Estimates, from a fitted model

# ML-estimated heat of formation [eV/atom]; ML-estimated room-temperature thermal conductivity [W/m·K]
RbCo2Br5: -1.0 0.91
CrPtF6: -2.1 2.60
K3Te2Br3O15: -0.79 1.21
Al3Ag5F14: -2.6 1.40
Sn2Au11: -0.04 39.6
RbAgS: -0.79 0.81
Co3As2O8: -1.5 3.58
Br3CuRb: -1.1 0.66